(100) SrRu2O8 surface (I-4) by ML-r²SCAN => surface energy σ 0.2 J/m^2
AgGeIn2S4 (I-42m) by ML-HSE06 => estimated E_gap 0.0 eV
Cu2SnTe3 (P42/mnm) by ML-HSE06 => estimated E_gap 0.0 eV
Mg2Zr2IrRh5 (P4/mmm) by ML-r²SCAN => K0 176 GPa
(001) Hf2ScN surface (Cmmm) by ML-r²SCAN => electron work function 3.6 eV
Rb7AgHf22Te48 (P1) by ML-r2SCAN+rVV10 => estimated E_gap 0.4 eV
CuBeCoO3 (R3m) by ML-r2SCAN+U and HSE06 => optical permittivity ε_opt 5.3
V in hcp Co at 800 K by ML-r²SCAN => free energy of grain boundary segregation -0.2 eV
bilayer VS2Br2 by ML-r2SCAN+rVV10 (remark: this method failed a lab check) => interfacial work of separation 0.22 J/m^2
AgTcO4 (silver pertechnetate) (P21) by ML-r²SCAN => rigidity modulus 9 GPa
Ag3Na3Ta2Se8 (R3m), temperature: 300 by ML-r²SCAN => isotope-pure κph at T = 300 K, averaged over directions (BTE, r2SCAN) 0.4 W m-1 K-1
(110) W2GeAs3 surface (P-4m2) by ML-r²SCAN => electron work function 4.7 eV